Machine-learning estimates, not calculations

Task: estimate the ML-estimated r2SCAN+rVV10 result for TaO2(100) grown on NdB6(111).
Answer: work of separation 1.53 J/m²

Task: estimate the ML-estimated r2SCAN+rVV10 result for Pm-3m Po(100) on I-4 BAsO4(100) (remark: this method failed a lab check: work of separation).
Answer: work of separation 0.36 J/m²

Task: estimate the ML-estimated r2SCAN+rVV10 result for Rb2Se(111) grown on MgB9N(0001).
Answer: work of separation 0.77 J/m²

Task: estimate the ML-estimated r2SCAN+rVV10 result for W2B(211) grown on LaOBr(001) (remark: this method failed a lab check: work of separation).
Answer: work of separation 0.51 J/m²

Task: estimate the ML-estimated r2SCAN+rVV10 result for Cmc21 Si2N2O(110) on R-3c InBO3(10-11).
Answer: work of separation 1.7 J/m²

Task: estimate the ML-estimated r2SCAN+rVV10 result for C2/m Sr2Ru3O10(10-1) on Pm-3m NdCd(100).
Answer: work of separation 5.97 J/m²

Task: estimate the ML-estimated r2SCAN+rVV10 result for Co2MnSi(110) grown on Ca3WO6(10-1) (remark: this method failed a lab check: work of separation).
Answer: work of separation 1.52 J/m²

Task: estimate the ML-estimated r2SCAN+rVV10 result for Pm-3m TaIr3(100) on Im-3m W(110).
Answer: work of separation 6.28 J/m²

Task: estimate the ML-estimated r2SCAN+rVV10 result for TiSi2(021) (Cmcm) grown on Nb3Sn(110).
Answer: work of separation 4.31 J/m²

Q: What does ML-estimated r2SCAN+rVV10 give for hexagonal NbN(10-10) grown on Nb5Te4(110)?
A: The work of separation is 0.88 J/m².

Q: What does ML-estimated r2SCAN+rVV10 give for BP(110) grown on ZnF2(110)?
A: The work of separation is 0.99 J/m².

Q: What does ML-estimated r2SCAN+rVV10 give for CoSn2(110) grown on δ-NbN(100)?
A: The work of separation is 1.27 J/m².